ML estimates for possibly hypothetical materials:

ML-r2SCAN shifted to the HSE06 gap with spin–orbit coupling run on monoclinic RbK5Cl6 (C2/m) finished: Abbe number = 50.8
ML-r2SCAN+rVV10 shifted to the HSE06 gap run on tetragonal Ge4H6AgN3 (I-42d) finished: Abbe number = 15.9
ML-r2SCAN shifted to the HSE06 gap run on monoclinic ordered Rb0.75Li0.25F (C2/m) finished: Abbe number = 96
ML-r2SCAN shifted to the HSE06 gap run on tetragonal NaTlCaF6 (P42nm) finished: Abbe number = 52.8
ML-r2SCAN shifted to the HSE06 gap run on SrCsAsO4 (Cmcm) finished: Abbe number = 54.5
ML-r2SCAN shifted to the HSE06 gap run on monoclinic yttrium hydroxysulfate (Y(SO4)(OH)) (P21/c) finished: Abbe number = 73
ML-r2SCAN+U shifted to the HSE06 gap run on tetragonal Ba8CoTi3Ge8O32 (P4) finished: Abbe number = 26.5
ML-r2SCAN+rVV10 shifted to the HSE06 gap run on rhombohedral CsYS2 (R-3m) finished: Abbe number = 15.9
ML-r2SCAN shifted to the HSE06 gap run on orthorhombic KBrO2 (Cmcm) finished: Abbe number = 29.3
ML-r2SCAN+rVV10 shifted to the HSE06 gap run on monoclinic GdBiF6 (C2) finished: Abbe number = 55.3
ML-r2SCAN shifted to the HSE06 gap run on Sn3Ge3Au8S24 (Cc) finished: Abbe number = 6.9
ML-r2SCAN+rVV10 shifted to the HSE06 gap run on PbHgBr2 (R-3m) finished: Abbe number = 9.8
ML-r2SCAN shifted to the HSE06 gap run on monoclinic Ba2Ti3V4CdO19 (C2/m) finished: Abbe number = 20.6
ML-r2SCAN shifted to the HSE06 gap with spin–orbit coupling run on trigonal BaAl2Sn2O8 (P-3) finished: Abbe number = 42.7
ML-r2SCAN+rVV10 shifted to the HSE06 gap run on orthorhombic Cs2SnI4 (Cmmm) finished: Abbe number = 10.5
ML-r2SCAN shifted to the HSE06 gap run on triclinic Sm2Mo4O15 (P-1) finished: Abbe number = 25.7
ML-r2SCAN shifted to the HSE06 gap run on cubic Cs2NaBF6 (Fm-3m) finished: Abbe number = 108
ML-r2SCAN+rVV10 shifted to the HSE06 gap run on orthorhombic KGd3O2NBr3 (Fmmm) finished: Abbe number = 24.7
ML-r2SCAN+U+rVV10 shifted to the HSE06 gap run on monoclinic Mn2VI6 (C2/m) finished: Abbe number = 18.3
ML-r2SCAN shifted to the HSE06 gap run on Te3As4SeO20 (P1) finished: Abbe number = 23.9
ML-r2SCAN+rVV10 shifted to the HSE06 gap run on triclinic C18H15FAs2O2 (P-1) finished: Abbe number = 22.5
ML-r2SCAN+rVV10 shifted to the HSE06 gap run on In3Tm2Cu4Br13 (P63/mmc) finished: Abbe number = 14.7
ML-r2SCAN shifted to the HSE06 gap run on YAlH6 (R-3m) finished: Abbe number = 16.9
ML-r2SCAN shifted to the HSE06 gap run on rhombohedral NaIn(CO3)2 (R-3) finished: Abbe number = 55.3
ML-r2SCAN+rVV10 shifted to the HSE06 gap run on orthorhombic ordered Na0.5Li0.5YCl4 (Cmmm) finished: Abbe number = 37.2
ML-r2SCAN shifted to the HSE06 gap run on Na2Au2(C2O4)F6 (C2/c) finished: Abbe number = 7.7
ML-r2SCAN+rVV10 shifted to the HSE06 gap run on trigonal Cs3Rh2Br9 (P-3m1) finished: Abbe number = 9.0
ML-r2SCAN shifted to the HSE06 gap run on tetragonal KGaP2S7 (I-4c2) finished: Abbe number = 18.3
ML-r2SCAN shifted to the HSE06 gap run on KAlO2 (Fd-3m) finished: Abbe number = 56.9
ML-r2SCAN+rVV10 shifted to the HSE06 gap run on monoclinic C10H14FAs5O5 (P21) finished: Abbe number = 27.2
ML-r2SCAN+rVV10 shifted to the HSE06 gap run on monoclinic C6H12F6O8Se4Ca (C2/c) finished: Abbe number = 45.1
ML-r2SCAN+rVV10 shifted to the HSE06 gap run on C22H32ZnN12O10 (P-1) finished: Abbe number = 23.1